Machine-learning estimates, not calculations

formula; theory; remark; work per unit area to separate the interface into two free surfaces [J m⁻²]
Fd-3m NdPt2(111) on Fm-3m Pd(100); surrogate r²SCAN+rVV10; -; 3.99
I4/mmm Sr₂ZnN₂(001)/I4/mmm Rb₂HgO₂(101) interface; surrogate r²SCAN+rVV10; -; 0.62
P4/nmm WO₃(001)/Fm3̄m Mg₂Ge(111) interface; surrogate r²SCAN+rVV10; -; 1.15
Pm3̄m Fe₄N(110)/Pnma Ni₂Ge(100) interface; surrogate r²SCAN+rVV10; -; 4.23
P4₁32 Nb₃Al₂C(100)/P6₃/mmc Lu(101̄0) interface; surrogate r²SCAN+rVV10; -; 3.51
Cmcm CaAg(010)/I4̄2m Ag₂BaGeS₄(110) interface; surrogate r²SCAN+rVV10; this method failed a lab check: work of separation; 1.54
P6₃mc MoN(101̄0)/C2/c Ba₂ZnO₃(001) interface; surrogate r²SCAN+rVV10; this method failed a lab check: work of separation; 1.82
P6̄m2 MoP(101̄0)/P6/mmm HfB₂(112̄0) interface; surrogate r²SCAN+rVV10; -; 2.99